# Surrogate-model predictions for known or invented materials

Calculations on Nb₈Te₃ (Pm3̄n, cubic) with ML-r²SCAN yield a cohesive energy of 5.58 eV atom⁻¹.
Calculations on Np₃P₂ (P4/mbm, tetragonal) with ML-r²SCAN yield a cohesive energy of 5.07 eV atom⁻¹.
With ML-r²SCAN, we obtain for Mg₄NbPd₅ (P4/mmm, tetragonal) a cohesive energy of 4.02 eV atom⁻¹.
Calculations on Ba2Sr3In5Ir5O30 (Immm) with ML-r2SCAN+rVV10 yield a cohesive energy of 4.88 eV atom⁻¹.
Calculations on C₃Hf₄N (R3̄m, rhombohedral) with ML-r²SCAN yield a cohesive energy of 7.93 eV atom⁻¹.
With ML-r²SCAN, we obtain for B₆Hf₂O₁₆Sr₃ (P1̄, triclinic) a cohesive energy of 6.86 eV atom⁻¹.
With ML-r2SCAN+rVV10, we obtain for KSe₂Ta (R3m, rhombohedral) a cohesive energy of 4.74 eV atom⁻¹.
With ML-r²SCAN, we obtain for AuFe₄Ni₇ (P1̄, triclinic) a cohesive energy of 4.59 eV atom⁻¹.
With ML-r²SCAN, we obtain for Ni2ZnIn (Fm-3m) a cohesive energy of 3.43 eV atom⁻¹.
Calculations on Ba₄MgO₁₂Re₂ (F23, cubic) with ML-r²SCAN yield a cohesive energy of 5.81 eV atom⁻¹.
With ML-r²SCAN, we obtain for Ag₅BiSi₆ (Immm, orthorhombic) a cohesive energy of 3.42 eV atom⁻¹.
With ML-r2SCAN+rVV10, we obtain for Ca₂MgSn₃Te₆ (C2/m, monoclinic) a cohesive energy of 3.54 eV atom⁻¹.
With ML-r2SCAN+rVV10, we obtain for FeN₃O₁₂Sc₂ (Pcca, orthorhombic) a cohesive energy of 5.06 eV atom⁻¹.
Calculations on AsCsTe₂Y₂ (P3̄m1, trigonal) with ML-r2SCAN+rVV10 yield a cohesive energy of 4.61 eV atom⁻¹.
With ML-r²SCAN, we obtain for Ga₂Pd₂PtZr (P3̄m1, trigonal) a cohesive energy of 5.02 eV atom⁻¹.
Calculations on C₂Hf₂Zr (R3̄m, rhombohedral) with ML-r²SCAN yield a cohesive energy of 7.59 eV atom⁻¹.